ML estimates for known or invented materials (not first-principles results)

We ran ML-r2SCAN+rVV10 on ScZrRhPd2ZnSb3 in No. 156 and found that its shear modulus is 42 GPa.
We ran ML-r²SCAN on ordered TiIn0.5Ga0.5 in No. 139 and found that its shear modulus is 65 GPa.
When U2Ti3BeSi2C2 in F-43m is calculated with ML-PBEsol, the shear modulus is 80 GPa.
When CaIr6Ge4 in No. 187 is calculated with ML-r²SCAN, the shear modulus is 92 GPa.
When Pd4WS10 in R3m is calculated with ML-r2SCAN+rVV10, the shear modulus is 20 GPa.
When Cs15RbSn8Br12F36 in Pmm2 is calculated with ML-r²SCAN, the shear modulus is 6 GPa.
When SrPdSb in No. 194 is calculated with ML-r2SCAN+rVV10, the shear modulus is 25 GPa.
When Dy3In3Ga3SiPt4 in No. 189 is calculated with ML-r²SCAN, the shear modulus is 50 GPa.
We ran ML-r²SCAN on GaAg in F-43m and found that its shear modulus is 13 GPa.
When MnTaWO6 in No. 102 is calculated with ML-r2SCAN+U, the shear modulus is 87 GPa.
When Sr15Sc2AlIn4Pd8 in No. 123 is calculated with ML-r²SCAN, the shear modulus is 18 GPa.
When Ca2NiMoO6 in No. 123 is calculated with ML-r²SCAN, the shear modulus is 80 GPa.
We ran ML-r²SCAN on YPtCuSi2 in No. 119 and found that its shear modulus is 70 GPa.
When Sc6SbAs3P2 in No. 12 is calculated with ML-r²SCAN, the shear modulus is 59 GPa.
We ran ML-r²SCAN on Na13As4N10Br3 in P21/m and found that its shear modulus is 23 GPa.
We ran ML-r²SCAN on K3O(OH) in Pnma and found that its shear modulus is 12 GPa.